compound & symmetry & theory & remark & estimated E$_{gap}$ [eV] \\
\hline
Sr6Tm3Zn7Ag2Rh2 & P4/mmm & ML-DFT-r2SCAN & 4f levels left out & 0.00 \\